Estimates, from a fitted model

Columns: ML-estimated nanoindentation hardness [GPa]; ML-estimated atomic volume Ω [Å³]; ML-estimated thermal conductivity [W/(m K)]; ML-estimated enthalpy of formation ΔH_f [eV atom⁻¹]; ML-estimated Young's modulus [gigapascals]
Ba0.7Ca0.3F2 (Fm-3m, #225) 1.51 17.40 2.79 -4.2 75
Ta12WO33 8.2 13.26 3.24 -3.0 192
Pr0.4Ce2.6NbO7 8.0 14.44 1.23 -3.6 160
Rh7Ge3 (P63mc) 6.0 13.95 6.6 -0.42 199
SrBaAsF 2.76 27.7 1.50 -2.4 57
Cu1.1Ni0.664Pt0.166Pd0.14Bi0.97S2.96 1.61 19.47 1.03 -0.41 64
CePt2 5.1 19.33 9.7 -1.1 168
AgC12 20.1 9.50 55 0.25 188
In4O25Ti2V6 6.6 13.68 3.05 -2.4 111
SrAg13Sb2P3 2.08 19.36 12.7 -0.11 65
Ta2InC 4.51 15.39 30.4 -0.44 252
La0.79Ho0.21 0.50 35.6 10.5 -0.05 41.8
CaY2O4 (Pnma, #62) 7.1 13.87 3.01 -3.7 167
Nb7Ge3 10.6 16.97 15.2 -0.42 259
Sn3P4 2.91 22.5 5.1 -0.15 77
PtYCuSe3 2.32 21.7 1.30 -1.0 67